{"compound": "tetragonal La2YNb3Sn6", "space_group": "P4_2/mnm, no. 136", "system": "pair of Sn_La and La_Sn antisite defects, charge: 0", "method": "ML-r2SCAN", "energy to exchange two nearby atoms [eV]": 2.27}